Q: What does ML-r2SCAN give for a neutral N vacancy in Ba2In4W2N5 (space group R3) (N-rich)?
A: The formation energy is 2.24 eV.

Q: What does ML-r²SCAN with HSE06 band edges give for AuIn2 on Si(001), with segregated Sr (remark: this method failed a lab check)?
A: The electron barrier is 0.50 eV.

Q: What does ML-r²SCAN+rVV10 with HSE06 band edges give for Pd(001) deposited on ZnO(10−10) (wurtzite type)?
A: The electron barrier is 0.63 eV.

Q: What does ML-PBEsol give for a (0001)-oriented Fe3Sn2 surface (space group R-3m, #166)?
A: The work function is 4.75 eV.

Task: estimate the ML-r²SCAN+rVV10 result for Ba8Si4SbP3 (space group Pm-3m, #221).
Answer: formation energy -0.97 eV per atom

Task: estimate the ML-RPBE result for a (112)-oriented FeRh2Ni surface (space group I4/mmm, #139).
Answer: adsorption energy of CO by RPBE -1.70 eV

Q: What does ML-r²SCAN+U and HSE06 give for CaMgCr2O8 (space group Pccn, #56)?
A: The static dielectric constant is 7.9.

Task: estimate the ML model of a dielectric-dependent hybrid + SOC result for a β-Al0.75Ga1.25O3/β-Al1.25In0.5Ga0.25O3 heterostructure on a (−201) β-Ga2O3 substrate (remark: this method failed a lab check).
Answer: hole barrier from the first layer into the second -0.22 eV

Q: What does ML-r2SCAN give for BaSrSiO4 (space group P-3m1, #164)?
A: The estimated band gap is 5.16 eV.

Q: What does ML-r2SCAN give for CaFe2Sn6As2 (space group P-3m1, #164)?
A: The formation energy is -0.11 eV per atom.

Task: estimate the ML-r²SCAN+rVV10 with HSE06 band edges result for interstitial hydrogen in MgSnSe2 (space group R-3m, #166) (growth conditions giving the lowest defect formation energy) (remark: further charges may be stable).
Answer: formation energy with Fermi level in mid gap 1.57 eV

Task: estimate the ML model of a dielectric-dependent hybrid + SOC result for a LaAl0.25Sc0.75O3/BaHf0.5Sn0.5O3 heterostructure on a (001) KTaO3 substrate (remark: this method failed a lab check).
Answer: hole barrier from the first layer into the second 0.56 eV